Estimated by a model fitted to DFT

- bromellite (BeO), nearest-neighbor pair of titanium substituting for beryllium and fluorine in place of one oxygen atom: surrogate HSE06 binding energy in the neutral charge state 1.82 eV
- α-Al2O3, nearest-neighbor pair of a C atom occupying an O site and an As atom occupying an O site: surrogate HSE06 binding energy of the -1 complex 2.15 eV
- InGaZnO4 (space group P2/m), Sb on Zn's site next to Sn on Ga's site, an ordered alloy: surrogate HSE06 binding energy with pair and constituents neutral -0.3 eV
- β-Si3N4, C on N's site next to Nb on Si's site: surrogate HSE06 (remark: shallow levels aren't counted) +2/+1 ionization level above the VBM 0.44 eV
- ZrO2, Cr in interstitial configuration in the +1 charge state, monoclinic: ML-estimated r2SCAN migration barrier 2.7 eV
- baddeleyite-type HfO2, I on O's site next to interstitial Co: ML-estimated HSE06 (remark: shallow levels aren't counted) +6/+4 thermodynamic level (from VBM) 0.54 eV
- HfZrO4 (space group Pc), Fe_Zr substitutional defect in the first coordination shell of Al on the Hf sublattice, an ordered alloy: estimated HSE06 (remark: shallow levels aren't counted) E_C − ε(-1/-2) 4.12 eV
- rhombohedral perovskite LaAlO3, silicon on the lanthanum site paired with a Ni_i interstitial: ML-predicted HSE06 charge-conserving binding energy for Si_La(+1) + Ni_i(0) → Si_La–Ni_i(+1) 1.54 eV
- zinc-blende SiGe, W in place of one Si atom paired with interstitial Ge, an ordered alloy: ML-predicted HSE06 (remark: shallow levels aren't counted) energy of the +1/0 transition above the valence band top 0.5 eV
- diamond cubic Si (space group Fd-3m), K_i-N_i complex: ML-estimated HSE06 binding energy (positive if they attract) (between neutral defects) 1.49 eV
- α-quartz SiO2, nearest-neighbour configuration of one Na atom in place of a host Si atom and an empty O lattice site: surrogate HSE06 binding energy (positive if they attract) (between neutral defects) 5.51 eV
- Y3Al5O12, N substituting O and migrating via a O vacancy with charge +3, garnet: surrogate HSE06 migration barrier 1.41 eV
- TiC (space group Fm-3m), Sr migration by the vacancy mechanism, rock-salt, on Ti's site, paired with a vacancy of Ti: ML-predicted r2SCAN long-range migration barrier 4.63 eV
- β-Ga2O3, single C interstitial adjacent to a single N atom replacing O: ML-predicted HSE06 (remark: shallow levels aren't counted) 0/-1 ionization level above the VBM 3.95 eV
- wurtzite GaN (space group P63mc), vacancy of Ga next to interstitial N: surrogate HSE06 (remark: shallow levels aren't counted) +1/0 charge-state transition energy above the VBM 1.08 eV
- molybdenite (MoS2) (space group P63/mmc), O on S's site next to interstitial Co: ML-predicted HSE06 complex binding energy, O_S(0) + Co_i(0) → O_S–Co_i(0) 0.15 eV
- alpha-CaF2, substitutional W on the Ca site immediately neighbouring Y at a site normally held by Ca: surrogate HSE06 defect-pair binding energy for W_Ca(+1) + Y_Ca(+1) → W_Ca–Y_Ca(+2) -0.21 eV
- Ti (space group P63/mmc), P_Ti bound to a nearest-neighbour Ti vacancy, hcp: estimated r2SCAN energy barrier for diffusion (excluding formation) 1.2 eV
- cubic Y2O3 (space group Ia-3), As_Y-La_Y complex: estimated HSE06 binding energy of the complex formed via As_Y(0) + La_Y(0) → As_Y–La_Y(0) 0.26 eV
- zinc-blende InP, substitutional Zn on the In sublattice next to a Be_i interstitial: ML-estimated HSE06 binding energy (positive if they attract) (Zn_In(-1) + Be_i(+2) → Zn_In–Be_i(+1)) 1.05 eV
- zinc-blende GaAs (space group F-43m), complex of one Fe atom in an interstitial position and one S atom in place of a host As atom at nearest-neighbour separation: ML-predicted HSE06 binding energy for S_As(+1) + Fe_i(0) → S_As–Fe_i(+1) 0.07 eV
- zinc-blende ZnTe, nearest-neighbor pair of substitutional zirconium on the zinc sublattice and carbon substituting for tellurium: ML-estimated HSE06 binding energy for all-neutral constituents 3.64 eV
- anatase TiO2, Y substituting for Ti in the first coordination shell of one Ca atom in place of a host Ti atom: ML-HSE06 (remark: shallow levels aren't counted) -1/-3 level, VBM-referenced 1.4 eV
- rutile GeO2, nearest-neighbor pair of F substituting for O and C in place of one Ge atom: surrogate HSE06 complex binding energy with E_F at the conduction band's bottom 0.91 eV